A fitted model's guesses (not calculations):

the In$_x$Al$_{1-x}$As (x = 0.8125)/Al$_x$Ga$_{1-x}$Sb (x = 0.25) heterojunction, strained to In$_{0.84}$Al$_{0.16}$As (001) was studied in ML-HSE06 + SOC (remark: this method failed a lab check), where its conduction band offset ΔE$_c$ (positive if lower in In$_{0.8125}$Al$_{0.1875}$As) equals 0.92 eV.

the In$_x$Ga$_{1-x}$As (x = 0.125)/AlSb heterojunction, strained to Al$_{0.0625}$Ga$_{0.9375}$As$_{0.625}$Sb$_{0.375}$ (001) was studied in ML-HSE06 + SOC (remark: this method failed a lab check), where its conduction band offset ΔE$_c$ (positive if lower in In$_{0.125}$Ga$_{0.875}$As) equals 0.59 eV.